Estimates for ideal, clean interfaces

ML-r²SCAN+rVV10 predicts that orthorhombic ScGe(010) on hexagonal MgTe(10-10) (remark: this method failed a lab check: work of separation) has a work of separation of 0.84 J/m².
ML-r²SCAN+rVV10 gives cubic Nb(110) on trigonal Mg3Sb2(0001) (remark: this method failed a lab check: work of separation) a work of separation of 2.19 J/m².
ML-r²SCAN+rVV10 predicts that tetragonal YSi2(001) on tetragonal Rb2HgO2(101) (remark: this method failed a lab check: work of separation) has a work of separation of 0.61 J/m².
ML-r²SCAN+rVV10 gives cubic CuI(110) on hexagonal CdSe(11-20) a work of separation of 0.24 J/m².
ML-r²SCAN+rVV10 predicts that Fd-3m Si(110) on Pm-3m Ca3SnO(110) has a work of separation of 1.68 J/m².
ML-r²SCAN+rVV10 predicts that P63/mmc NiSb(10-11) on P-6m2 ZrTe(10-10) has a work of separation of 1.17 J/m².
ML-r²SCAN+rVV10 predicts that orthorhombic Pd3S(001) on tetragonal NbPd3(101) has a work of separation of 4.61 J/m².
ML-r²SCAN+rVV10 gives cubic Al(110) on rhombohedral Sb(01-15) a work of separation of 0.91 J/m².